Approximate values: calculated results with some random noise added.

Q: What is the approximate r2SCAN energy of segregation to the interface from within In0.5Ga0.5As for substitutional Te on the As site at the In0.5Al0.5As/In0.5Ga0.5As(001) interface (incorporated dose: 0.72x10^14 at/cm2)? A: about 0.03 eV.
In the approximate r2SCAN description of substitutional O on the As site at the In0.25Ga0.75As/GaAs(001) interface (incorporated dose: 0.78x10^14 at/cm2), the energy of segregation to the interface from within In0.25Ga0.75As is 0.11 eV.
At the approximate r2SCAN level, the energy of segregation to the interface from within Al0.5Ga0.5As for substitutional P on the As site at the Al0.5Ga0.5As/GaAs(001) interface (incorporated dose: 1.56x10^14 at/cm2) is 0.0 eV.
The value we adopt for the approximate r2SCAN energy of segregation to the interface from within Al0.25Ga0.75N of Be in place of Al or Ga at the interface of Al0.25Ga0.75N on GaN(0001) (0.95×10¹⁴ per cm²) is about -0.11 eV.
For the ΔE_seg (bulk Si → interface) for GaP on Si(001) with S incorporated on Si sites at the interface (incorporated dose: 1.69x10^14 at/cm2), the approximate r2SCAN value is -0.22 eV.
If you need the energy of segregation to the interface from within In0.5Al0.5As for a substitutional Be impurity (Al or In site) at the In0.5Al0.5As/InP(001) interface (incorporated dose: 1.43x10^14 at/cm2), approximate HSE06 gives 0.0 eV.
